Estimates, from a fitted model

For each compound: ML-estimated average atomic volume [Å³/atom]; ML-estimated characteristic Debye temperature [K]; ML-estimated melting point [K]; ML-estimated bulk modulus K [GPa]
BaTe1.96S0.04P4 (Pnma): 27, 208, 1027, 28
K0.05InAg0.95I4O12: 15.6, 224, 766, 37
Ta1.17Ti1.83Al0.81C2 (P63/mmc): 12.6, 575, 2604, 200
Cs0.97Cu0.03Cl: 37, 160, 877, 17
KPb2Br5: 31, 124, 708, 16
Co3Cr4(OCl)6 (R3): 15.5, 321, 1293, 49
BH4CuBrO4: 10.4, 348, 679, 35
FeN5O14: 13.0, 275, 439, 20
Al4H14C7S2O14: 10.6, 383, 600, 24
CaH8C12Se2Br2O4: 13.6, 230, 606, 15
BaCINSe (Pnma): 29, 144, 815, 20
Mn12Pr: 14.0, 387, 1501, 110
CsZnAgS2: 26, 187, 1163, 27
Cd9Bi4Te6Pb2Se11: 29, 166, 1039, 38
CaNbBiO5: 13.9, 365, 1608, 80
DySnIr: 21, 244, 2019, 130
La4AlBiS9: 24, 265, 1624, 59
TlC6O7I3H2: 17.9, 164, 507, 11
ReH4C3Br4N2: 17.5, 160, 486, 11
AlH8N4Na (P2_1/c): 9.6, 441, 586, 25
Hg0.25Te0.75P14Pb: 22, 279, 912, 31
Sn7Pt3: 22, 211, 1125, 110
NaSr4Si8H16O28F: 10.8, 470, 993, 55
Li2Rb4Pd3N12O24 (P21/c): 14.3, 241, 603, 24